compound & symmetry & functional & result \\
\hline
La5ZnSe6 & C2/m & ML-r2SCAN meta-GGA & wavelength at the reflectance minimum 497 nm \\
RhPt$_{3}$In$_{2}$ & P2/m, #10 & ML-r2SCAN meta-GGA & plasmonic figure of merit −ε′/ε″ at 633 nm 0.3 \\
Rb$_{4}$AgAuAs$_{2}$ & C2/m, #12 & ML-r2SCAN+SOC & spin-orbit-induced spin splitting in the conduction band 0 meV \\
CeHf$_{3}$O$_{8}$ & P1, #1 & ML-r2SCAN meta-GGA & lattice contribution to the permittivity ε$_{latt}$ 21 \\
KSrCrO$_{4}$ & Pnma, #62 & ML-r2SCAN+U & Curie–Weiss temperature 7 K \\
ScAg6Ni6 & Immm & ML-r2SCAN meta-GGA & wavelength at the reflectance minimum 452 nm \\
SrNi5As3 & Cmcm & ML-r2SCAN meta-GGA & wavelength at the reflectance minimum 454 nm \\
C6H10GdCl3O11P2 & C2/c & ML-r2SCAN+rVV10 & V/N 12 Å³/atom \\
Mg3SnTe4 & P4/mmm & ML-r2SCAN+rVV10 & zero-point vibrational energy (ZPVE) 21 meV/atom \\
Ta$_{8}$InTe & Cmcm, #63 & ML-r2SCAN+rVV10 & λ × ρ$_{0}$ 17 ×10⁻¹⁶ Ω m² \\
LiIn$_{4}$IrPt & P$\bar{6}$2m, #189 & ML-r2SCAN meta-GGA & imaginary part of the interband dielectric function at 3 eV 11 \\
Y(TeO$_{3}$)F & P2$_{1}$/c, #14 & ML-r2SCAN+rVV10 & B/G 1.6 \\